# ML estimates for known or invented materials

According to ML-r²SCAN, the Bi–Se antisite pair in monoclinic bismuth(III) selenide (C2/m) (charge: 0) has a formation energy of a pair of neighbouring anti-site defects of 2.11 eV.
According to ML-r²SCAN, Au and Tl on each other's sites in Au3Tl2 (P-3m1) (charge: 0) has a formation energy of a pair of neighbouring anti-site defects of 0.74 eV.